Surrogate-model predictions

ML-estimated r2SCAN run on rock-salt TiC, Re on Ti moving with a neighbouring V_Ti finished: migration barrier = 5.28 eV
surrogate HSE06 run on ZnS (F-43m), Si interstitial with charge +2, zinc-blende finished: kinetic barrier to long-range diffusion = 0.94 eV
ML-predicted HSE06 run on orthorhombic Si2N2O, diffusing Au interstitials in the 0 charge state finished: rate-limiting migration barrier = 0.52 eV
ML-predicted HSE06 run on SiC, Ta_Si–V_Si pair, q = 0, 3C finished: migration energy = 5.1 eV
ML-r2SCAN run on LaAlO3 (R-3c), N interstitial in charge state -3, rhombohedral finished: migration barrier = 1.63 eV
surrogate r2SCAN run on TiO2 (P42/mnm), vacancy-mediated Be_Ti (V_Ti partner) [-6], rutile finished: activation energy for migration = 1.48 eV
ML-estimated r2SCAN run on zinc-blende BAs, mobile interstitial Pd in the 0 charge state finished: kinetic barrier to long-range diffusion = 1.08 eV
surrogate r2SCAN run on monoclinic HfO2, As_O–V_O complex with charge +1 finished: hopping barrier for long-range diffusion = 2.84 eV
estimated r2SCAN run on Y3Al5O12, Pd in interstitial configuration carrying total charge 0, garnet finished: migration barrier = 0.56 eV
ML-estimated HSE06 run on GaSb (F-43m), Mn in interstitial configuration [+1], zinc-blende finished: energy barrier for diffusion (excluding formation) = 0.39 eV
estimated HSE06 run on Si, Cr_i, q = 0, diamond-cubic finished: migration barrier = 0.96 eV
ML-HSE06 run on bixbyite Y2O3, substitutional Li on the Y sublattice diffusing with a Y vacancy, q = -5 finished: rate-limiting migration barrier = 1.79 eV
surrogate r2SCAN run on ZnSe (F-43m), Sr_Zn–V_Zn pair in the -2 charge state, zinc-blende finished: long-range migration barrier = 1.91 eV
ML-r2SCAN run on Co (P63/mmc), Fe(Co) diffusing via V(Co), hcp finished: migration enthalpy = 0.74 eV
ML-predicted r2SCAN run on NiSi (Pnma), Lu migration by the vacancy mechanism, orthorhombic, on Si's site, paired with a vacancy of Si finished: migration barrier = 2.1 eV
estimated r2SCAN run on bcc Mo, Zn_Mo bound to a nearest-neighbour Mo vacancy finished: migration barrier = 1.51 eV
surrogate r2SCAN run on SiGe (F-43m), La(i) [+3], ordered zinc-blende finished: migration barrier = 1.59 eV
ML-estimated HSE run on diamond-cubic germanium (No. 227), vacancy-mediated vanadium diffusion on the Ge sublattice, charge state -1 finished: migration barrier = 1.53 eV
ML-predicted r2SCAN run on TiSi2, Y on the Ti site paired with a Ti vacancy, C54 finished: rate-limiting migration barrier = 4.5 eV
ML-predicted HSE06 run on hexagonal La2O3, Nb_i, q = +2 finished: hopping barrier for long-range diffusion = 1.75 eV
ML-predicted r2SCAN run on TiN, P_Ti bound to a nearest-neighbour Ti vacancy, rock-salt finished: migration barrier = 3.44 eV
estimated r2SCAN run on MgO (Fm-3m), Cl(i) in the +1 charge state, rock-salt finished: energy barrier for diffusion (excluding formation) = 1.6 eV
surrogate r2SCAN run on HfSiO4 (I41/amd), Fe_int in charge state +2, zircon-type finished: energy barrier for diffusion (excluding formation) = 0.55 eV
ML-predicted HSE06 run on CaF2 (Fm-3m), vacancy-mediated Ba diffusion, fluorite-type, on Ca's site, paired with a vacancy of Ca, charge -2 finished: energy barrier for diffusion (excluding formation) = 2.61 eV
ML-r2SCAN run on θ-Al2O3, interstitially diffusing Ag carrying total charge 0 finished: energy barrier for diffusion (excluding formation) = 0.18 eV
ML-r2SCAN run on SiO2 (P3221), interstitial Sb in the +1 charge state, α-quartz finished: migration barrier = 0.61 eV
ML-estimated r2SCAN run on CoSi2, Ba_Co-V_Co pair, fluorite-type finished: rate-limiting migration barrier = 2.97 eV
ML-estimated r2SCAN run on CdTe, Ge in interstitial configuration with charge +2, zinc-blende finished: migration enthalpy = 0.71 eV
ML-estimated r2SCAN meta-GGA run on WC-type tantalum nitride (P-6m2), vacancy-mediated vanadium diffusion on the nitrogen sublattice finished: migration barrier = 4.62 eV
surrogate HSE06 run on SnO2 (P42/mnm), interstitial Br diffusion, rutile, charge -1 finished: migration enthalpy = 0.4 eV
ML-HSE06 run on YOF (R-3m), Ca_Y with a neighbouring V_Y [-4], rhombohedral finished: activation energy for migration = 2.86 eV
surrogate r2SCAN run on Ga2O3 (C2/m), Ge migration by the interstitial mechanism, β-phase, charge 0 finished: kinetic barrier to long-range diffusion = 0.52 eV